Machine-learning estimates, not calculations

According to surrogate r2SCAN+rVV10, the FeAl6(111)/PtS(001) interface (remark: this method failed a lab check: work of separation) has a work of interfacial separation of 2.11 J m⁻².
According to surrogate r2SCAN+rVV10, the ZrSi2(010)/cubic CsPbBr3(100) interface (remark: this method failed a lab check: work of separation) has a work of interfacial separation of 1.37 J m⁻².
According to surrogate r2SCAN+rVV10, Pnma PtGe(101) on Cmcm YGe(010) has a work of interfacial separation of 2.52 J m⁻².
At the surrogate r2SCAN+rVV10 level, the TaB2(10-12)/CuRhO2(01-12) interface (remark: this method failed a lab check: work of separation) shows a work of interfacial separation of 3.33 J m⁻².
At the surrogate r2SCAN+rVV10 level, the Ti5Te4(110)/TiAl3(112) interface shows a work of interfacial separation of 1.4 J m⁻².
According to surrogate r2SCAN+rVV10, the SiGe(110)/KNiF3(100) interface has a work of interfacial separation of 0.61 J m⁻².
According to surrogate r2SCAN+rVV10, the B(10-11)/CaMg2As2(0001) interface has a work of interfacial separation of 1.61 J m⁻².
According to surrogate r2SCAN+rVV10, the TiSb2(101)/Cs2HgO2(001) interface (remark: this method failed a lab check: work of separation) has a work of interfacial separation of 0.34 J m⁻².
At the surrogate r2SCAN+rVV10 level, AgMg(110) on B-ended ScB2(0001) (aluminium diboride structure) (remark: this method has passed no lab check, and failed one on pairs that react) shows a work of separation (WoS) of 3.24 J m⁻².
At the surrogate r2SCAN+rVV10 level, the Pt3Si(10-1)/Ta4AlC3(0001) interface shows a work of interfacial separation of 4.56 J m⁻².
According to surrogate r2SCAN+rVV10, I4/mcm CoSn2(101) on Pmn21 Cu2MgSiSe4(010) (remark: this method failed a lab check: work of separation) has a work of interfacial separation of 0.69 J m⁻².
At the surrogate r2SCAN+rVV10 level, Fm-3m Na2Te(111) on P3121 AlAsO4(0001) shows a work of interfacial separation of 0.71 J m⁻².
According to surrogate r2SCAN+rVV10, the TiGa3(001)/HoTe(100) interface has a work of interfacial separation of 1.6 J m⁻².
According to surrogate r2SCAN+rVV10, the VH2(110)/LaSe(100) interface has a work of interfacial separation of 1.84 J m⁻².
At the surrogate r2SCAN+rVV10 level, the VN(100)/ZrSi2(021) interface shows a work of interfacial separation of 1.45 J m⁻².
At the surrogate r2SCAN+rVV10 level, the WB2(0001)/rhombohedral LaAlO3(11-20) interface (remark: this method failed a lab check: work of separation) shows a work of interfacial separation of 1.9 J m⁻².